Estimated by a model fitted to DFT

Q: What does ML-HSE06 give for a C atom occupying a Si site next to Pd replacing a C atom in 4H-SiC?
A: The neutral-state association energy is 2.28 eV.